| Crystal | Space group | Case | Method | Result |
|---|---|---|---|---|
| monoclinic NaNi30Al20SnSi4(001) surface | C2/m | - | an ML model of the study of adsorption in HSE06+D4 (starting from r²SCAN's structures) | energy of adsorption of OH from the D4-corrected HSE06 hybrid functional -0.2 eV |
| tetragonal Zr32BC24N7(001) surface | P4/mmm | - | an ML model of the study of adsorption in HSE06+D4 (starting from r²SCAN's structures) | adsorption energy of nitrogen from HSE06 with the D4 dispersion correction -1.2 eV |
| triclinic Si2GeS6(20-1) surface | P1 | - | an ML model of the study of adsorption in HSE06 (starting from r²SCAN's structures) | H2O adsorption energy (HSE06) -0.7 eV |
| rhombohedral Co2Rh3(0001) surface | R-3m | - | an ML model of the study of adsorption in HSE06+D4 (starting from r²SCAN's structures) | energy of adsorption of CO from the D4-corrected HSE06 hybrid functional -1.9 eV |
| orthorhombic V2Pd5In(011) surface | Pbam | - | ML-RPBE | CO adsorption energy using the revised PBE functional of Hammer, Hansen and Nørskov -1.2 eV |
| FeCo5 | Cmmm | (131) surface | ML-RPBE | CO adsorption energy using the revised PBE functional of Hammer, Hansen and Nørskov -1.4 eV |
| CuRh3Se8 | Immm | (111) surface | ML-r2SCAN | E_ad of H using r²SCAN -0.4 eV |
| monoclinic BC35N2(021) surface | Cm | - | an ML model of the study of adsorption in HSE06 (starting from r²SCAN's structures) | OH adsorption energy (HSE06) -1.4 eV |
| monoclinic GeAu2S4(311) surface | P21/c | - | ML-RPBE | RPBE adsorption energy of O 1.8 eV |
| triclinic C20H11ClN2O2(11-2) surface | P-1 | - | an ML model of the study of adsorption in HSE06+D4 (starting from r²SCAN+rVV10's structures) | energy of adsorption of CO from the D4-corrected HSE06 hybrid functional -0.3 eV |
| orthorhombic Ca2AgIn(221) surface | Cmcm | - | ML-r2SCAN | E_ad of F using r²SCAN -2.9 eV |
| Sc3As8Ru2Rh12 | P63/mmc | (10-12) surface | ML-r2SCAN | E_ad of H using r²SCAN -0.8 eV |
| triclinic Na2Mn2CrS6(110) surface | P-1 | - | an ML model of the study of adsorption in HSE06+D4 (starting from r²SCAN+rVV10's structures) | adsorption energy of hydrogen from HSE06 with the D4 dispersion correction -0.3 eV |
| monoclinic ordered Mg0.5Zn0.5Ir(20-3) surface | C2/m | - | ML-RPBE | RPBE adsorption energy of H -0.7 eV |
| tetragonal CrRu2(116) surface | I41/amd | - | ML-RPBE | RPBE adsorption energy of C 1.3 eV |
| tetragonal CaYAuTe3(112) surface | P4mm | - | an ML model of the study of adsorption in HSE06+D4 (starting from r²SCAN's structures) | adsorption energy of oxygen from HSE06 with the D4 dispersion correction 0.4 eV |
| MgGeSb2 | I-42d | (001) surface | an ML model of the study of adsorption in HSE06+D4 (starting from r²SCAN's structures) | adsorption energy of sulfur from HSE06 with the D4 dispersion correction -0.8 eV |
| tetragonal Ru2MoZn(102) surface | P4/mmm | - | ML-RPBE | CO adsorption energy using the revised PBE functional of Hammer, Hansen and Nørskov -1.8 eV |
| Zr3Ir4Ga | I4/mmm | (101) surface | an ML model of the study of adsorption in HSE06+D4 (starting from r²SCAN's structures) | adsorption energy of hydrogen from HSE06 with the D4 dispersion correction -0.9 eV |
| V4GaAl3 | C2/m | (11-1) surface | ML-RPBE | RPBE adsorption energy of N -1.5 eV |
| monoclinic LaTiO(100) surface | C2 | - | ML-RPBE | RPBE adsorption energy of H -0.8 eV |
| orthorhombic Sc4Bi3Se(110) surface | Cmmm | - | an ML model of the study of adsorption in HSE06 (starting from r²SCAN's structures) | E_ads(H) from HSE06 -0.5 eV |
| YCoGa3Ge | I4/mmm | (301) surface | ML-BEEF-vdW, on RPBE's structures | BEEF-vdW adsorption energy of CO -1.6 eV |
| hexagonal Fe6PbGe(10-10) surface | P-6m2 | - | an ML model of the study of adsorption in HSE06 (starting from r²SCAN's structures) | CO adsorption energy (HSE06) -1.6 eV |